1. melt-quenched amorphous Sb₄₉Ge₇Ta₄₄: ML-r2SCAN+rVV10 (remark: a learned potential made the glass) mean bond distance 2.826 Å
2. amorphous Ta69H31 at 1.997 g/cm³: ML-r2SCAN+rVV10 (remark: a learned potential made the glass) mean bond distance 2.390 Å
3. melt-quenched amorphous Sb₃₂As₁₂S₂₈Se₂₈: ML-r2SCAN+rVV10 (remark: a learned potential made the glass) mean bond distance 2.539 Å
4. melt-quenched amorphous Zr₆₄N₃₆ (ρ = 2.543 g/cm³): ML-r2SCAN+rVV10 (remark: a learned potential made the glass) mean bond distance 2.422 Å
5. melt-quenched amorphous Ga₁₂Si₄Se₆₁Te₂₃: ML-r2SCAN+rVV10 (remark: a learned potential made the glass) mean bond distance 2.474 Å
6. melt-quenched amorphous Hf₀.₇₅Si₀.₂₅O₁.₅₈₁N₀.₂₇₉: ML-r2SCAN+rVV10 (remark: a learned potential made the glass) mean bond distance 2.033 Å
7. melt-quenched amorphous 46ZrO₂–32TiO₂–22HfO₂ (mol%): ML-r2SCAN+rVV10 (remark: a learned potential made the glass) mean bond distance 2.074 Å
8. melt-quenched amorphous 69.3SnO₂–15.7Al₂O₃–15In₂O₃ (mol%): ML-r2SCAN+rVV10 (remark: a learned potential made the glass) mean bond distance 2.038 Å
9. amorphous Al75Si18Pd7 oxide: ML-r2SCAN+rVV10 (remark: a learned potential made the glass) mean bond distance 1.802 Å
10. melt-quenched amorphous 71.7Al₂O₃–17Ga₂O₃–11.3ZnO (mol%): ML-r2SCAN+rVV10 (remark: a learned potential made the glass) mean bond distance 1.833 Å
11. a-Co₄₈Fe₁₅Sn₃₇: ML-r2SCAN meta-GGA (remark: a learned potential made the glass) mean bond distance 2.684 Å
12. amorphous Ge38Se27S35: ML-r2SCAN+rVV10 (remark: a learned potential made the glass) mean bond distance 2.318 Å